Wherever a method is named below, the value is a machine-learned estimate of what it would give, not a calculation or measurement. Some random noise has been added.

Entry for interstitial Li and Fe at a site normally held by Ge in adjacent positions in the SiGe, ordered as zinc blende (the real alloy is random) lattice: ML-estimated HSE06 binding energy (cost of moving the two defects far apart, all species neutral) = 1.6 eV.
Based on ML-estimated HSE06, the interstitial binding energy (relative to the existing neutral cluster and a distant neutral interstitial, positive if bound) for F at an interstitial site added to a cluster of one In substituted next to a vacancy in silicon is estimated at 2.28 eV.
The ML-estimated r2SCAN+rVV10 value of the work of separation after relaxation for Co(0001) on Ti-ended Ti5Si3(0001) (Mn5Si3 structure) with 0.67 ML of O where the two meet (remark: this method has passed no lab check, and failed one on pairs that react) is about 1.68 J/m2.
The ML-estimated r2SCAN relaxed work of adhesion for a layer of Pd(001) on a substrate of ZrO2(110) (polar orthorhombic hafnia structure) with 1.1e15 atoms/cm² of F sandwiched between them (remark: not checked against measurements) is about 1.5 J/m2.
The ML-estimated r2SCAN functional places the separation energy per unit area (after relaxation, impurity kept on the side that minimizes the energy) for Pt(111) deposited over 9.8 atoms of Mg per square nanometre on rock salt-type VN(001) (remark: not checked against measurements) at about 1.48 J/m².
Evaluating the dopant segregation energy (positive if the dopant prefers the semiconductor interior to every interface site) for the Ni interstitial sitting between the Y5Ge3 (Mn5Si3 type) film and the Si(111) surface (remark: an idealized interface) with ML-estimated r2SCAN gives -1.4 eV.
As for the first-neighbour pair formed by the Bi-on-O substitution and an interstitial F atom in monoclinic HfO2, the neutral-state binding energy with ML-estimated HSE06 comes out at 2.2 eV.
